Calculated results with some random noise added

With approximate HSE06, we obtain for carbon at the aluminum position neighboring carbon at the aluminum position (C_Al–C_Al) in corundum (Al2O3) (remark: C_Al–C_Al(-4) may not be converged; C_Al–C_Al(-6) may not be converged) a charge-state transition level (-6/-4) referenced to the VBM of 7.35 eV. Calculations on hafnium at the silicon position neighboring a missing nitrogen atom (Hf_Si–V_N) in beta-N4Si3 with approximate HSE06 yield a charge-state transition level (+1/+3) referenced to the VBM of 0.2 eV. Calculations on nitrogen at the oxygen position neighboring yttrium at the hafnium position (N_O–Y_Hf) in ordered Hf0.5Zr0.5O2 (Pc, monoclinic) (ordered alloy) with approximate HSE06 (remark: the host may rearrange around N_O–Y_Hf(+6); N_O–Y_Hf(+6) may not be converged; the host may rearrange around N_O–Y_Hf(+4); N_O–Y_Hf(+4) may not be converged) yield a charge-state transition level (+4/+6) referenced to the VBM of 0.7 eV. With approximate HSE06, we obtain for gallium at the silicon position neighboring germanium at the silicon position (Ga_Si–Ge_Si) in 4H-CSi a charge-state transition level (-1/0) referenced to the VBM of -0.09 eV. Calculations on carbon at the oxygen position neighboring magnesium at the gallium position (C_O–Mg_Ga) in β-Ga2O3 with approximate HSE06 (remark: C_O–Mg_Ga(+5) has rearranged away from the named sites; C_O–Mg_Ga(+5) may not be converged; the host may rearrange around C_O–Mg_Ga(+3); the host may rearrange around C_O–Mg_Ga(+5)) yield a charge-state transition level (+3/+5) referenced to the VBM of 1.94 eV. Calculations on Si on Al's site next to Zr on Al's site in wurtzite AlN (P63mc) with approximate HSE06 yield a charge-state transition level (0/+1) referenced to the VBM of 4.98 eV. With approximate HSE06, we obtain for titanium at the hafnium position neighboring a missing hafnium atom (Ti_Hf–V_Hf) in monoclinic HfO2 (P21/c, monoclinic) (remark: the host may rearrange around Ti_Hf–v_Hf(0); the host may rearrange around Ti_Hf–v_Hf(-1); Ti_Hf–v_Hf can rearrange into a lower defect) a charge-state transition level (-1/0) referenced to the VBM of 1.81 eV. Calculations on strontium at the zirconium position neighboring hydrogen at an interstitial site (Sr_Zr–H_i) in baddeleyite (O2Zr) with approximate HSE06 (remark: the host may rearrange around Sr_Zr–H_i(+1)) yield a charge-state transition level (-1/+1) referenced to the VBM of 1.28 eV. With approximate HSE06, we obtain for aluminum at the gallium position neighboring a missing gallium atom (Al_Ga–V_Ga) in GaN a charge-state transition level (-2/-1) referenced to the VBM of 1.72 eV. With approximate HSE06, we obtain for fluorine at the oxygen position neighboring a missing aluminum atom (F_O–V_Al) in rhombohedral AlLaO3 (remark: the host may rearrange around F_O–v_Al(+2); the host may rearrange around F_O–v_Al(+1)) a charge-state transition level (+1/+2) referenced to the VBM of 0.14 eV. With approximate HSE06, we obtain for P on Si's site next to a vacancy of Si in diamond cubic Si (Fd-3m) a charge-state transition level (-1/0) referenced to the VBM of 0.74 eV. Calculations on antisite zinc on the gallium sublattice neighboring a missing oxygen atom (Zn_Ga–V_O) in GaInO4Zn (P2/m, monoclinic) (ordered alloy) with approximate HSE06 yield a charge-state transition level (-1/+1) referenced to the VBM of 2.6 eV. With approximate HSE06, we obtain for niobium at the tin position neighboring a missing tin atom (Nb_Sn–V_Sn) in cassiterite (O2Sn) (remark: the host may rearrange around Nb_Sn–v_Sn(0); Nb_Sn–v_Sn can rearrange into a lower defect) a charge-state transition level (-2/0) referenced to the VBM of 2.13 eV. With approximate HSE06, we obtain for Ge on La's site next to Ge on La's site in hexagonal La2O3 (P-3m1) a charge-state transition level (0/+2) referenced to the VBM of 2.91 eV. Calculations on carbon at the oxygen position neighboring hafnium at the indium position (C_O–Hf_In) in bixbyite In2O3 (Ia-3, cubic) with approximate HSE06 (remark: C_O–Hf_In(+7) may not be converged; the host may rearrange around C_O–Hf_In(+5); C_O–Hf_In(+5) may not be converged) yield a charge-state transition level (+5/+7) referenced to the VBM of 0.38 eV. Calculations on P on Si's site in α-quartz SiO2 (P3221) with approximate HSE06 yield a charge-state transition level (-1/+1) referenced to the VBM of 6.29 eV. With approximate HSE06, we obtain for antisite silicon on the hafnium sublattice neighboring a missing hafnium atom (Si_Hf–V_Hf) in zircon-type HfO4Si (remark: the host may rearrange around Si_Hf–v_Hf(+2); the host may rearrange around Si_Hf–v_Hf(+1)) a charge-state transition level (+1/+2) referenced to the VBM of 0.27 eV.